Estimates for ideal, clean interfaces

Q: What does surrogate r2SCAN+rVV10 give for a Pm-3m TiIr3(100)/P63/mmc Er(10-10) stack?
A: The work of separation is 4.83 J/m².

Task: estimate the surrogate r2SCAN+rVV10 result for a Fm-3m La(110)/Fm-3m SrO(100) stack (remark: this method failed a lab check: work of separation).
Answer: work of separation 1.13 J/m²

Task: estimate the surrogate r2SCAN+rVV10 result for Fm-3m NbN(100) on Pm-3m ScRh3(100).
Answer: work of separation 3.63 J/m²

Q: What does surrogate r2SCAN+rVV10 give for a Fm-3m ScS(100)/P63/mmc PdTe(0001) stack?
A: The work of separation is 1.67 J/m².

Q: What does surrogate r2SCAN+rVV10 give for an I41md NbAs(001)/F-43m GaSb(110) stack (remark: this method failed a lab check: work of separation)?
A: The work of separation is 2.61 J/m².

Task: estimate the surrogate r2SCAN+rVV10 result for a Fddd TiSi2(001)/Fd-3m ZrMo2(111) stack.
Answer: work of separation 4.67 J/m²

Q: What does surrogate r2SCAN+rVV10 give for the interface between Ce(111) and Zr-terminated aluminium diboride-structured ZrB2(0001) (remark: this method has passed no lab check, and failed one on pairs that react)?
A: The work of separation is 2.96 J/m².

Task: estimate the surrogate r2SCAN+rVV10 result for I41md TaAs(001) on P42/mcm AgTaF6(001) (remark: this method failed a lab check: work of separation).
Answer: work of separation 1.37 J/m²